orthorhombic CaYO(BO₃) (Pnma, orthorhombic) by ML-HSE => predicted bandgap 6.00 eV
film of hexagonal Lu(0001) on trigonal Ag₂BaS₂(0001) by ML-r2SCAN+rVV10 with HSE06 band edges (remark: this method failed a lab check) => Schottky barrier to the conduction band 0.00 eV
monoclinic HfTa₃ZnGa₃N₁₀ (Cm, monoclinic) by ML-r²SCAN => static relative permittivity 25.3
BaNa2SiSe4 (I-42m), (001) surface, from the bulk band edges by ML-HSE => VBM depth below vacuum 5.29 eV
δ-LiAlO₂, at T = 300 K by ML-r2SCAN+U => isotopically pure κ_ph 20.0 W/mK
rhombohedral CaZrBi₂ (R3̄m, rhombohedral) by ML-r2SCAN+rVV10 => formation energy from the elements -0.76 eV atom⁻¹
monoclinic LiInSiTe₂S₂ (C2, monoclinic), (101) slab by ML-r2SCAN+rVV10 => VBM depth below vacuum 5.82 eV
triclinic Na₇La₂TaAs₄N₂ (P1, triclinic) by ML-HSE => predicted bandgap 1.62 eV
tetragonal FeCo₂Ga₃ (P4/mmm, tetragonal) by ML-r²SCAN => electrical resistivity at 300 K 13.0 μΩ·cm
W on Ge(110) by ML-r2SCAN with HSE06 band edges (remark: this method failed a lab check) => Schottky barrier to the conduction band 0.50 eV
monolayer α-In2Se3 (octahedral In down) on Ti3C2Cl2 by ML-r2SCAN+rVV10 with HSE06 band edges (remark: this method failed a lab check) => Schottky barrier to the conduction band -0.19 eV
Re₃Ba gate electrode on ZrO₂ by ML-r²SCAN (remark: a learned potential made the glass) => work of separation with slabs frozen at the interface geometry 2.17 J m-2
monoclinic SbOF₂ (C2/m, monoclinic) by ML-r2SCAN+U+rVV10 => effective mass of electrons 0.74 mₑ
rhombohedral Fe₂₆Pt₃ (R3m, rhombohedral) by ML-r²SCAN => shear modulus 65 GPa
NbAl4CuS6 (P3m1) by ML-r2SCAN+rVV10 => average lattice thermal conductivity κ_L at 300 K without isotope scattering (Boltzmann transport equation, r2SCAN) 16.3 W/mK
trigonal ordered CdTe₀.₂S₀.₈ (P3m1, trigonal) by ML-r2SCAN+rVV10 => average lattice thermal conductivity κ_L at 300 K without isotope scattering (Boltzmann transport equation, r2SCAN) 3.9 W/mK